- β-Ca, dilute Cu impurity: ML-DFT-r2SCAN heat of solution from its element 0.72 eV
- amorphous Lu52Bi48 oxide: ML-r2SCAN+rVV10 (remark: a learned potential made the glass) formation energy -2.55 eV/atom
- junction between SrZrO₃ and BiLuO₃ (substrate: SrHfO₃(001)): an ML model of a dielectric-dependent hybrid + SOC (remark: this method failed a lab check) hole barrier from the first layer into the second -1.48 eV
- Au₂Cu₂As₃ in C2/m, monoclinic: ML-DFT-r2SCAN shear modulus 18.2 GPa